Estimated by a model fitted to DFT

h-BN in P63/mmc, N on B's site next to Sr on B's site by ML-estimated HSE06 → defect-pair binding energy for N_B(0) + Sr_B(0) → N_B–Sr_B(0) 2.67 eV